Estimates, from a fitted model

Columns: ML-estimated work function [electron-volts]; ML-estimated temperature of fusion [K]; ML-estimated bulk modulus [GPa]; ML-estimated heat of formation [eV atom⁻¹]; ML-estimated Debye temperature [kelvin]
S4 Si3 Sn1 | 5.05 990 35.2 -0.58 284
ZrGa₁.₉₅Al₀.₀₅ [Fddd, no. 70] | 4.06 1500 108 -0.60 385
Ca1 O2 Pd1 | 4.45 1700 119 -1.99 418
Nb2HgS4 | 4.59 1400 59 -1.05 223
BaSi4 | 3.61 1300 57 -0.29 376
Ta3 Te4 | 4.43 1700 56 -0.42 192
As2 Os3 Pb1 S6 Se6 | 5.31 980 35.0 -0.35 194
S₀.₃₆Sb₂Te₂.₆₄ | 5.02 840 38.0 -0.14 172
Bi1.75Sb0.25Te2Se | 5.05 890 41.0 -0.20 168
Ca1 H6 | 4.33 450 23.6 -0.18 489
C5 Hf1 Ti4 | 4.30 3400 238 -0.97 775
ZrS₀.₆Se₁.₄ | 5.28 1500 37.0 -1.59 232
Ca2 O4 Ti1 | 3.99 2100 139 -3.43 612
As₂Co₀.₀₄CsRu₁.₉₆ [I4/mmm, no. 139] | 2.04 1500 44.9 -0.47 217
Co₀.₁Bi₀.₉SbO₄ [C2/c, no. 15] | 5.27 1400 109 -1.51 371
Co3 Ge1 S4 | 5.30 1300 97 -0.49 386
CdIn4As4Se | 4.56 1200 57 -0.36 222
Nb4Pd0.2Sn0.05Si0.95Sb2 | 4.43 1900 138 -0.50 323
Sn₀.₉₂Ge₀.₀₈ | 4.36 510 52 -0.03 202
Eu1 O6 | 5.47 610 28.6 -1.11 242
Mg1 O5 Sb1 V1 | 5.08 1600 86 -2.34 439
Ce₀.₈Gd₀.₂B₆.₂ | 2.70 2800 174 -0.53 650
TlYSe2 | 3.86 1500 42.0 -1.53 194
Ba1 O6 Pr1 Sn2 | 4.41 2000 154 -2.71 469
TlBi₀.₇₈Sb₀.₂₂Te₂ | 4.76 900 35.4 -0.25 158
Ag2 Br3 Cs1 | 4.44 620 12.0 -1.03 103
Ag4 S5 Te1 | 5.23 790 48.2 -0.11 193
CH₅As₂SnCl₃ | 4.87 420 12.1 -0.39 176
La0.5Sr0.5B6 | 2.63 2700 171 -0.47 846
TlBi₀.₅₄Sb₀.₄₆Te₂ | 4.75 890 34.8 -0.25 158
Ca3 Hf1 Sm1 | 2.74 1100 27.1 -0.03 182
CsSn3 | 3.03 710 16.7 -0.27 136